According to ML-r2SCAN+rVV10, a neutral selenium-site vacancy in FeLiSc₂Se₆ [R3̄, No. 148] (selenium-rich environment) has a formation energy of 0.67 eV.
According to ML-r2SCAN+U, a neutral Ni vacancy in CuNiRhO4 [Imma] (Ni-rich) has a formation energy of 3.82 eV.